Estimated by a model fitted to DFT

## 4H-SiC, Ni(Si) diffusing via V(Si), q = +2
ML-predicted HSE06 results
migration barrier: 5.42 eV

## bixbyite In2O3, As_In-Be_In complex
surrogate HSE06 results
binding energy (positive if they attract) (As_In(+2) + Be_In(0) → As_In–Be_In(+2)): 0.62 eV

## Hf0.5Zr0.5O2 in hafnia's polar orthorhombic form, with Hf and Zr in alternate (001) planes, Ge replacing a Hf atom paired with a N_O substitution
estimated HSE06 results
remark: shallow levels aren't counted
transition level for +1/-1 relative to the VBM: 2.14 eV

## theta-Al2O3, complex of sodium on the aluminum site and substitutional sulfur on the oxygen sublattice
ML-estimated HSE06 results
E_B (neutral): 3.11 eV